Surrogate-model predictions

1. barium titanate (010) [Amm2] deposited on CaCd₂As₂(0001) [P3̄m1]: estimated r2SCAN+rVV10 interfacial work of separation 0.65 J m-2
2. ZrGeTe₄(010) [Cmc2₁] deposited on cadmium tin phosphide (100) [I4̄2d]: estimated r2SCAN+rVV10 interfacial work of separation 0.43 J m-2
3. SrZnF₄(112) [I4₁/a] deposited on silicon nitride (101̄0) [P6₃/m]: estimated r2SCAN+rVV10 interfacial work of separation 2.03 J m-2
4. copper germanium telluride (101) [Imm2] deposited on iridium monosilicide (010) [Pnma]: estimated r2SCAN+rVV10 interfacial work of separation 1.82 J m-2
5. tantalum nitride (100) [Fm3̄m] deposited on chrome carbide (001) [Pnma]: estimated r2SCAN+rVV10 interfacial work of separation 3.64 J m-2
6. trimolybdenum silicide (110) [Pm3̄n] deposited on tantalum nitride (112̄0) [P6̄m2]: estimated r2SCAN+rVV10 interfacial work of separation 4.5 J m-2
7. film of iridium(001) on zinc gallate (001): estimated r2SCAN+rVV10 (remark: this method failed a lab check: a work of adhesion's change between two substrates) interfacial work of separation 1.57 J m-2
8. TiP₂S₆(110) [Fdd2] deposited on potassium tetrachloroplatinate (001) [P4/mmm]: estimated r2SCAN+rVV10 interfacial work of separation 0.2 J m-2
9. iron platinum (001) [P4/mmm] deposited on SrHg(100) [Pm3̄m]: estimated r2SCAN+rVV10 interfacial work of separation 2.88 J m-2
10. titanium monoxide (201̄) [C2/m] deposited on YGe₃(001) [Cmcm]: estimated r2SCAN+rVV10 interfacial work of separation 1.89 J m-2
11. YGa₂(101̄1) [P6/mmm] deposited on strontium orthovanadate (011̄2) [R3̄m]: estimated r2SCAN+rVV10 (remark: this method failed a lab check: work of separation) interfacial work of separation 1.04 J m-2
12. Cmcm ZrSi2(010) on Fd-3m ZnAl2S4(100): estimated r2SCAN+rVV10 (remark: this method failed a lab check: work of separation) interfacial work of separation 1.97 J m-2
13. Cmcm NaAlF4(010) on Fm-3m SrO(100): estimated r2SCAN+rVV10 interfacial work of separation 0.64 J m-2
14. P63/mmc NiSb(10-11) on Fm-3m ScAs(100): estimated r2SCAN+rVV10 interfacial work of separation 1.68 J m-2
15. film of cobalt(0001) on magnesium aluminate (001): estimated r2SCAN+rVV10 (remark: this method failed a lab check: a work of adhesion's change between two substrates) interfacial work of separation 0.99 J m-2
16. P4/mmm NbRu(111) on Fm-3m NaBr(100): estimated r2SCAN+rVV10 (remark: this method failed a lab check: work of separation) interfacial work of separation 0.92 J m-2
17. molybdenum(110) [Im3̄m] deposited on HfIr₃(110) [Pm3̄m]: estimated r2SCAN+rVV10 interfacial work of separation 5.69 J m-2
18. CaTi₂O₄(021) [Cmcm] deposited on niobium phosphide (103) [I4₁md]: estimated r2SCAN+rVV10 interfacial work of separation 2.84 J m-2
19. tantalum ditelluride (201̄) [C2/m] deposited on NdHg(111) [Pm3̄m]: estimated r2SCAN+rVV10 interfacial work of separation 1.46 J m-2
20. CoGa(110) [Pm3̄m] deposited on pentavanadium trisilicide (110) [I4/mcm]: estimated r2SCAN+rVV10 interfacial work of separation 4.08 J m-2
21. sodium chloride (100) [Fm3̄m] deposited on ruthenium diarsenide (101) [Pnnm]: estimated r2SCAN+rVV10 interfacial work of separation 0.36 J m-2
22. diplatinum silicide (100) [I4/mmm] deposited on strontium disulfide (001) [I4/mcm]: estimated r2SCAN+rVV10 (remark: this method failed a lab check: work of separation) interfacial work of separation 1.87 J m-2
23. magnesium ditelluride (100) [Pa3̄] deposited on Ba₂OTe(001) [P4/nmm]: estimated r2SCAN+rVV10 interfacial work of separation 0.37 J m-2
24. Ce(111) on Si2N2O(010) (sinoite structure): estimated r2SCAN+rVV10 (remark: this method failed its lab check) interfacial work of separation 2.7 J m-2